Rough figures, taken from calculations and perturbed at random

{"formula": "wurtzite GaN", "sg": "P63mc", "case": "Ca on Ga's site next to Li on Ga's site", "xc": "approximate HSE", "transition level ε(2-/3-) measured down from the CBM [eV]": 0.76}
{"formula": "baddeleyite (zirconium dioxide)", "case": "N–Sc complex (N_O–Sc_Zr)", "xc": "approximate HSE", "remark": "N_O–Sc_Zr(+4) may not be converged; the host may rearrange around N_O–Sc_Zr(+3)", "transition level ε(4+/3+) measured down from the CBM [eV]": 4.08}
{"formula": "cubic yttria", "case": "Al–vacancy complex (Al_Y–V_O)", "xc": "approximate HSE", "transition level ε(0/1-) measured down from the CBM [eV]": 0.76}